Approximate values from a learned model for real and hypothetical materials (not simulated directly)

ML-RPBE run on W2AgTmO8 in C2/m, (2 0 1) facet finished: RPBE-calculated adsorption energy E_ads for CO = -0.5 eV
an ML model of the study of adsorption in HSE06+D4 (starting from r²SCAN's structures) run on TbBrAs2 in Pnma, (4 1 1) facet finished: CO adsorption energy (HSE06+D4) = -0.7 eV
ML-RPBE run on ZnRh5V4 in P4/mmm, (1 1 0) facet finished: O adsorption energy (RPBE) = -1.8 eV
ML-RPBE run on TiMg3C in Pm-3m, (1 0 0) facet finished: N adsorption energy (RPBE) = -2.0 eV